Surrogate-model predictions

According to ML-estimated r²SCAN+rVV10, P63/mmc Ti(10-10) deposited on R-3 CaSnO3(01-12) (remark: this method failed a lab check: work of separation) has a work of interfacial separation of 3.47 J/m^2.
According to ML-estimated r²SCAN+rVV10, P6/mmm YGa2(11-20) deposited on R-3 ZnGeO3(0001) (remark: this method failed a lab check: work of separation) has a work of interfacial separation of 1.54 J/m^2.
According to ML-estimated r²SCAN+rVV10, P63/mmc Hf(10-11) deposited on Pm-3m LuPd(111) has a work of interfacial separation of 3.13 J/m^2.
According to ML-estimated r²SCAN+rVV10, P-6m2 NbN(10-11) deposited on P4mm BaTiO3(110) (remark: this method failed a lab check: work of separation) has a work of interfacial separation of 2.25 J/m^2.
According to ML-estimated r²SCAN+rVV10, I4/mmm TiGa3(112) deposited on P4/nmm BiOF(001) (remark: this method failed a lab check: work of separation) has a work of interfacial separation of 0.92 J/m^2.
According to ML-estimated r²SCAN+rVV10, Fd-3m LaRh2(110) deposited on R-3m Bi(01-12) has a work of interfacial separation of 2.28 J/m^2.
According to ML-estimated r²SCAN+rVV10, Fm-3m MgO(100) deposited on Pnma PbCl2(101) has a work of interfacial separation of 0.34 J/m^2.
At the ML-estimated r²SCAN+rVV10 level, P4/mmm MnAl(201) deposited on Fm-3m Li3Sb(110) (remark: this method failed a lab check: work of separation) shows a work of interfacial separation of 1.43 J/m^2.
At the ML-estimated r²SCAN+rVV10 level, Ibam Ba2ZnAs2(010) deposited on P21/c NdPO4(001) shows a work of interfacial separation of 0.87 J/m^2.
At the ML-estimated r²SCAN+rVV10 level, Im-3m Li(111) on Fm-3m DyH2(111) shows a work of interfacial separation of 1 J/m^2.
At the ML-estimated r²SCAN+rVV10 level, Fm-3m TiN(100) deposited on P-3m1 Ge2As2Te5(0001) (remark: this method failed a lab check: work of separation) shows a work of interfacial separation of 0.71 J/m^2.
At the ML-estimated r²SCAN+rVV10 level, Pm-3m ZrRu(100) on P4/nmm NdOCl(001) (remark: this method failed a lab check: work of separation) shows a work of interfacial separation of 0.92 J/m^2.
According to ML-estimated r²SCAN+rVV10, P63/mmc Ti2GaN(0001) deposited on Fm-3m Ag(110) has a work of interfacial separation of 3.09 J/m^2.
At the ML-estimated r²SCAN+rVV10 level, Pm-3m TaIr3(100) on P21/m ZrSe3(001) (remark: this method failed a lab check: work of separation) shows a work of interfacial separation of 2.23 J/m^2.
At the ML-estimated r²SCAN+rVV10 level, Cmcm SnSe(010) deposited on I4/mcm SrS2(001) shows a work of interfacial separation of 0.31 J/m^2.
At the ML-estimated r²SCAN+rVV10 level, Fm-3m Al(111) deposited on P-6m2 MoC(11-20) shows a work of interfacial separation of 3.87 J/m^2.